Li₂SiTe₃ (Cmme)
functional: ML-r2SCAN
Poisson's ratio: 0.291

CaMnNiP2 (I-4m2)
functional: ML-r2SCAN
Poisson's ratio: 0.208

SPtW₂ (P2₁/m)
functional: ML-r2SCAN
Poisson's ratio: 0.324

lead yttrium copper oxide PbY₂CuO₆ (P2₁/c)
functional: ML-r2SCAN
Poisson's ratio: 0.321

Mg-Mn-Ga-Pd compound MgMn₂Ga₃Pd₆ (Pca2₁)
functional: ML-r2SCAN
Poisson's ratio: 0.362

La-Mg-Pt-In compound LaMgPt₂In₄ (Amm2)
functional: ML-r2SCAN
Poisson's ratio: 0.334

Sr2PdPtS6 (R-3)
functional: ML-r2SCAN
Poisson's ratio: 0.341

Ca-Al-Zn-Sn compound CaAlZnSn (Cmc2₁)
functional: ML-r2SCAN
Poisson's ratio: 0.247

nickel indium carbide Ni₆In₂C (P4/mmm)
functional: ML-r2SCAN
Poisson's ratio: 0.345

Mg-Cu-Ag compound Mg₅Cu₄Ag (P4/mbm)
functional: ML-r2SCAN
Poisson's ratio: 0.282

perovskite InCrO₃
functional: ML-r²SCAN+U
Poisson's ratio: 0.299

Sc-Ru-Ir compound ScRu₂Ir₉ (R3̄m)
functional: ML-r2SCAN
Poisson's ratio: 0.280

TiPtSi₂O₇ (C2)
functional: ML-r2SCAN
Poisson's ratio: 0.323

Nb-Au-Al compound Nb₁₂AuAl₃ (Cm)
functional: ML-r2SCAN
Poisson's ratio: 0.339

BaTiP₆O₁₈ (Cc)
functional: ML-r²SCAN+U
Poisson's ratio: 0.205

hafnium titanium palladium arsenide HfTi₂Pd₄As₄ (Pm)
functional: ML-r2SCAN
Poisson's ratio: 0.324

scandium palladium boride ScPdB₂ (P1)
functional: ML-r2SCAN
Poisson's ratio: 0.273

Ca-Rh-Ga compound Ca₄RhGa (C2/c)
functional: ML-r2SCAN
Poisson's ratio: 0.306

GeIrSe (P21/c)
functional: ML-r2SCAN
Poisson's ratio: 0.236

Ca-Ta-Ga-Ru compound Ca₇Ta₂Ga₈Ru₃ (P3m1)
functional: ML-r2SCAN
Poisson's ratio: 0.260

Mg-Zr-Ca compound MgZrCa₃ (Cmcm)
functional: ML-r2SCAN
Poisson's ratio: 0.258

Tb-Ho-Co-Bi compound TbHoCo₂Bi₂ (P3̄m1)
functional: ML-r2SCAN
Poisson's ratio: 0.258

yttrium copper gold antimonide Y₂CuAuSb₂ (P6̄m2)
functional: ML-r²SCAN+rVV10
Poisson's ratio: 0.293

Mg₂O(CN₂) (P4̄m2)
functional: ML-r²SCAN+rVV10
Poisson's ratio: 0.392

Y-Zr-Cu-Ru compound Y₂Zr₄Cu₃Ru₄ (R3m)
functional: ML-r2SCAN
Poisson's ratio: 0.333

Zr12Zn6In3Ga3Pb2 (I-4)
functional: ML-r2SCAN
Poisson's ratio: 0.285

magnesium zinc molybdenum nitride Mg₂ZnMoN₄ (I4̄2m)
functional: ML-r2SCAN
Poisson's ratio: 0.303

sodium molybdenum antimonide Na₄MoSb₄ (I4/m)
functional: ML-r2SCAN
Poisson's ratio: 0.301

Sr-Y-Cu compound Sr₈YCu₆ (P6/mmm)
functional: ML-r2SCAN
Poisson's ratio: 0.277

Ca8Zn(BO3)6 (R-3)
functional: ML-r2SCAN
Poisson's ratio: 0.297

Ba-Zn compound BaZn₅ (Cmcm)
functional: ML-r2SCAN
Poisson's ratio: 0.257

CuTi2O2(AsO4)2 (P21/c)
functional: ML-r2SCAN
Poisson's ratio: 0.288